## BaSr2MgO4 in Cmcm
ML-r2SCAN results
stiffness matrix element C44: 39.3 GPa

## Ru3FeO in No. 63
ML-r2SCAN results
stiffness matrix element C44: 112.1 GPa

## CaIn11Sn in No. 191
ML-r2SCAN results
stiffness matrix element C44: 4.6 GPa

## FeTcSbO6 in No. 102
ML-r²SCAN+U and HSE06 results
stiffness matrix element C44: 105.9 GPa

## HfCo6Ge6 in No. 191
ML-r2SCAN results
stiffness matrix element C44: 97.6 GPa

## CdSnAs2 in No. 115
ML-r²SCAN+rVV10 results
stiffness matrix element C44: 34.8 GPa

## Zn2GaAl5 in No. 63
ML-r2SCAN results
stiffness matrix element C44: 29.3 GPa

## Pt4P in No. 88
ML-r2SCAN results
stiffness matrix element C44: 40.1 GPa

## OsAs3 in No. 204
ML-r2SCAN results
stiffness matrix element C44: 80.7 GPa

## Ca2NiCu3 in No. 25
ML-r2SCAN results
stiffness matrix element C44: 27.6 GPa

## HfMoRuSn in No. 216
ML-r2SCAN results
stiffness matrix element C44: 99.3 GPa

## Y3Cu11Tc10Sb2Ru2 in No. 64
ML-r2SCAN results
stiffness matrix element C44: 59.0 GPa

## Ca2AuSi2 in Immm
ML-r2SCAN results
stiffness matrix element C44: 39.4 GPa

## Al2V18Ir3Pt in P-42m
ML-r2SCAN results
stiffness matrix element C44: 96.8 GPa

## La2Cu4AlGe3 in P-4m2
ML-r2SCAN results
stiffness matrix element C44: 70.3 GPa

## M-fergusonite TbNbO4
ML-r2SCAN results
stiffness matrix element C44: 60.8 GPa

## HoTaO4 in No. 15
ML-r2SCAN results
stiffness matrix element C44: 76.4 GPa

## LaCu4Ge3 in No. 160
ML-r2SCAN results
stiffness matrix element C44: 36.4 GPa

## Ca2Pt3CuP4 in No. 115
ML-r2SCAN results
stiffness matrix element C44: 44.0 GPa

## TiCu2Cd in No. 129
ML-r2SCAN results
stiffness matrix element C44: 68.4 GPa

## Na2Cu5Si4O14 in P-1
ML-r2SCAN results
stiffness matrix element C44: 42.1 GPa

## MnRu2Se5 in No. 4
ML-r2SCAN results
stiffness matrix element C44: 53.1 GPa

## BaIn3Ge2 in C2/m
ML-r2SCAN results
stiffness matrix element C44: 25.1 GPa

## Ca2Cu(OH)6 in P21/c
ML-r2SCAN results
stiffness matrix element C44: 40.0 GPa

## Zn7Au2Al in No. 139
ML-r2SCAN results
stiffness matrix element C44: 37.6 GPa

## Li2Al2B6O13 in No. 82
ML-r2SCAN results
stiffness matrix element C44: 94.0 GPa

## BaAu2SiS4 in No. 89
ML-r2SCAN results
stiffness matrix element C44: 12.2 GPa

## YAl5Cu2 in No. 71
ML-r2SCAN results
stiffness matrix element C44: 58.4 GPa

## Al2SbP in No. 122
ML-r²SCAN+rVV10 and r²SCAN results
stiffness matrix element C44: 53.7 GPa

## LiAgI2 in P3m1
ML-r²SCAN+rVV10 results
stiffness matrix element C44: 2.2 GPa

## NbBe2C2 in P63/mmc
ML-r2SCAN results
stiffness matrix element C44: 203.6 GPa

## La2GeGa2 in Cmcm
ML-r2SCAN results
stiffness matrix element C44: 43.2 GPa